crystal, symmetry, theory, G [GPa]
Li₂NaCs₃As₂O₈, "Cmc2₁, orthorhombic", ML-r2SCAN, 17.7
InHg₂Ni₅, "I4/mmm, tetragonal", ML-r2SCAN, 44.3
Zr₃O₂, "Ama2, orthorhombic", ML-r2SCAN, 100
Cu₂Fe₆VY₃O₁₂, "Pm, monoclinic", ML-r2SCAN+U, 41.1